Estimates for ideal, clean interfaces

Calculations on the P63/mmc Ru2B3 (10-12)/Fdd2 PtF4 (110) interface with ML-estimated r²SCAN+rVV10 (remark: this method failed a lab check: work of separation) yield an interfacial work of separation of 2.49 J/m2.
With ML-estimated r²SCAN+rVV10, we obtain for Cmcm SrSn(010) on Pnma NaMgF3(010) (remark: this method failed a lab check: work of separation) an interfacial work of separation of 0.67 J/m2.
With ML-estimated r²SCAN+rVV10, we obtain for the Fm-3m VN (100)/P63/mmc Na3P (0001) interface (remark: this method failed a lab check: work of separation) an interfacial work of separation of 0.58 J/m2.
With ML-estimated r²SCAN+rVV10, we obtain for the Pnnm PtGe2 (110)/I-42m Cu2CdSnTe4 (001) interface (remark: this method failed a lab check: work of separation) an interfacial work of separation of 0.77 J/m2.
Calculations on the P63/mmc Ti2AlC (0001)/Fm-3m ZrB12 (110) interface with ML-estimated r²SCAN+rVV10 yield an interfacial work of separation of 5.56 J/m2.
Calculations on the P21/m ZrTe3 (001)/Fd-3m Lu2Ti2O7 (110) interface with ML-estimated r²SCAN+rVV10 (remark: this method failed a lab check: work of separation) yield an interfacial work of separation of 0.3 J/m2.
Calculations on the Pm-3m ScRh3 (100)/I4/m Zr5Te4 (110) interface with ML-estimated r²SCAN+rVV10 yield an interfacial work of separation of 2.69 J/m2.
Calculations on the P63/mcm Zr5Si3 (0001)/P6/mmm ThNi2 (0001) interface with ML-estimated r²SCAN+rVV10 yield an interfacial work of separation of 4.27 J/m2.
Calculations on the Pm-3m HfRu (110)/Cmcm ZrSi (010) interface with ML-estimated r²SCAN+rVV10 yield an interfacial work of separation of 3.52 J/m2.
Calculations on the Im-3m Nb (111)/Pm-3m PrHg (111) interface with ML-estimated r²SCAN+rVV10 yield an interfacial work of separation of 2.62 J/m2.
With ML-estimated r²SCAN+rVV10, we obtain for I41/amd ScPO4(100) on Pnnm CaBr2(010) an interfacial work of separation of 0.55 J/m2.
With ML-estimated r²SCAN+rVV10, we obtain for the I4/mmm NbGa3 (112)/Cc Cu2SiS3 (010) interface (remark: this method failed a lab check: work of separation) an interfacial work of separation of 1.33 J/m2.
With ML-estimated r²SCAN+rVV10, we obtain for P63/mmc La(0001) on F-43m ZnS(111)A (remark: this method failed a lab check: work of separation) an interfacial work of separation of 1.67 J/m2.
Calculations on the F-43m TiCoSb (100)/Fm-3m MgO (100) interface with ML-estimated r²SCAN+rVV10 yield an interfacial work of separation of 0.97 J/m2.
With ML-estimated r²SCAN+rVV10, we obtain for the P63/mmc Ru (10-10)/Cmcm InI (010) interface (remark: this method failed a lab check: work of separation) an interfacial work of separation of 1.67 J/m2.
With ML-estimated r²SCAN+rVV10, we obtain for the P-62m TaN (10-10)/P63/mmc WB2 (0001) interface an interfacial work of separation of 5.28 J/m2.
Calculations on the I-4 Zr3Te (100)/P63mc MoN (10-10) interface with ML-estimated r²SCAN+rVV10 yield an interfacial work of separation of 3.27 J/m2.
Calculations on the Pbcn Mo2C (010)/Fm-3m RbI (110) interface with ML-estimated r²SCAN+rVV10 (remark: this method failed a lab check: work of separation) yield an interfacial work of separation of 0.82 J/m2.
Calculations on Im-3m W(100) on P4/mbm Mo3B2(100) with ML-estimated r²SCAN+rVV10 yield an interfacial work of separation of 7.16 J/m2.
With ML-estimated r²SCAN+rVV10, we obtain for P-3m1 SiTe2(0001) on Cccm SrGa2Te4(010) (remark: this method failed a lab check: work of separation) an interfacial work of separation of 0.35 J/m2.
Calculations on Hf (0001) on top of Sr-terminated SrMoO3 (001) with ML-estimated r²SCAN+rVV10 (remark: this method has passed no lab check, and failed one on pairs that react) yield an interfacial work of separation of 1.77 J/m2.
With ML-estimated r²SCAN+rVV10, we obtain for Pbam Bi2Al4O9(100) on Fm-3m Rb2S(110) an interfacial work of separation of 0.9 J/m2.
With ML-estimated r²SCAN+rVV10, we obtain for P63/mmc TiSe(10-10) on P21/c HfO2(10-1) (remark: this method failed a lab check: work of separation) an interfacial work of separation of 1.25 J/m2.
With ML-estimated r²SCAN+rVV10, we obtain for I4/mcm Ta2B(001) on Fm-3m Rh(100) an interfacial work of separation of 5.94 J/m2.